Estimated by a model fitted to DFT

According to ML-r2SCAN+rVV10, SrMg (100) deposited on Ti₂C (100) has a separation work of 1.9 J/m².

At the ML-r2SCAN+rVV10 level, SrZrN₂ (101̄4) deposited on Ge₄As₂Te₇ (0001) shows a separation work of 0.7 J/m².

According to ML-r2SCAN+rVV10, TiRe (110) deposited on TaB (010) has a separation work of 6.2 J/m².

According to ML-r2SCAN+rVV10, PtAl (100) deposited on SmRh (100) has a separation work of 3.8 J/m².